Q: What does ML-r2SCAN give for Hf16GaB3N12 in Ama2?
A: The shear modulus μ is 164 GPa.

Q: What does ML-r2SCAN give for CrSn4Sb4Mo10As2 in I422, tetragonal?
A: The shear modulus μ is 74 GPa.

Task: estimate the ML-r2SCAN+U+rVV10 result for CuNiGe2O6 in P2/m, monoclinic.
Answer: shear modulus μ 45 GPa

Q: What does ML-r2SCAN give for Ga2Co4SiPd4 in P-4m2?
A: The shear modulus μ is 55 GPa.

Task: estimate the ML-r2SCAN result for KHf2S4 in C2/m.
Answer: shear modulus μ 24 GPa

Q: What does ML-r2SCAN give for LiGa2Ni9O14 in Pm, monoclinic?
A: The shear modulus μ is 86 GPa.

Task: estimate the ML-r2SCAN+rVV10 result for SrHo2ScBiTe7 in I4_1/a, tetragonal.
Answer: shear modulus μ 21 GPa

Q: What does ML-r2SCAN+U give for LiNiCo2O4 in Imma, orthorhombic?
A: The shear modulus μ is 85 GPa.

Q: What does ML-r2SCAN+rVV10 give for Li6GaCl9 in Cc, monoclinic?
A: The shear modulus μ is 10 GPa.

Task: estimate the ML-r2SCAN result for Ba6SnPd in Amm2, orthorhombic.
Answer: shear modulus μ 7 GPa

Task: estimate the ML-r2SCAN+rVV10 result for Hg2CdSe2S in C2/m, monoclinic.
Answer: shear modulus μ 11 GPa

Task: estimate the ML-r2SCAN result for LiLa2NS4 in R-3m.
Answer: shear modulus μ 18 GPa

Task: estimate the ML-r2SCAN+rVV10 result for Y8Si3AsTe3 in R-3m, rhombohedral.
Answer: shear modulus μ 42 GPa

Q: What does ML-r2SCAN+rVV10 give for SiMo2O8 in Pmn2_1, orthorhombic?
A: The shear modulus μ is 50 GPa.

Task: estimate the ML-r2SCAN result for La2Ni4CuGe3 in P-4m2, tetragonal.
Answer: shear modulus μ 35 GPa

Q: What does ML-r2SCAN give for Ga5Ag6Sn5Au4 in Pm, monoclinic?
A: The shear modulus μ is 21 GPa.